compound	space group	functional	remark	estimated E$_g$ [eV]
Co$_{16}$O$_{32}$S$_7$Th	I-42m, #121	ML-r²SCAN0	-	4.62
AuNiPd$_2$SnTe$_{10}$	P-1, #2	ML-r2SCAN	-	0.00
Nb$_{36}$NiO$_{96}$Sr$_5$	Pm, #6	ML-TASK	-	2.16
CrCo3Ni2	C2/m	ML-r2SCAN	-	0.00
CsCuS$_2$TeZr	Cmcm, #63	ML-r²SCAN+rVV10	-	0.00
CsF$_6$FrLiTl	P1, #1	ML-r2SCAN	-	3.97
NaCu5V2S8	P-42m	ML-TASK	-	1.22
CaScPd2	C2/m	ML-r2SCAN	-	0.00
AgBa$_3$Sn$_3$	C2/m, #12	ML-r²SCAN+rVV10	-	0.00
Lu3TiV5	R3m	ML-r2SCAN	-	0.00
LaPdAs	P63/mmc	ML-PBEsol	-	0.00
ClS$_4$Ta	C2/c, #15	ML-r²SCAN+rVV10	-	0.46
Rh$_2$SnSr	P2$_1$/m, #11	ML-r2SCAN	-	0.00
Na8SrZn7O16	I4/mcm	ML-r2SCAN	-	0.51
Co$_{14}$Mn$_3$Pd$_6$Pt$_{33}$	P4/mmm, #123	ML-r2SCAN	-	0.00
EuMgO$_4$P	Cc, #9	ML-r2SCAN	-	0.69
Hf$_3$N$_4$Ni$_4$Te	I4mm, #107	ML-r²SCAN+rVV10	-	0.00
K5Ag2EuF10	C2	ML-r2SCAN	-	0.30
LiUSiO5	C2/c	ML-r2SCAN	-	1.86
La3Zn5RhO3	Immm	ML-r2SCAN	-	0.00
Ge$_{16}$Li$_{12}$MgSb$_4$Zn$_{12}$	I-43m, #217	ML-r2SCAN	-	0.30
GeLaTe	I4/mmm, #139	ML-r²SCAN+rVV10	-	0.00
SmIn7GaFe4	F-43m	ML-r2SCAN	4f levels left out	0.00
Al$_6$Mo	Cmcm, #63	ML-r2SCAN	-	0.00